Rough figures, taken from calculations and perturbed at random

Task: estimate the approximate HSE06 result for the 1NN complex of the O monovacancy with a single Al atom replacing Hf in polar orthorhombic HfO2.
Answer: ε(+2/+1) referenced to the valence band edge 0.65 eV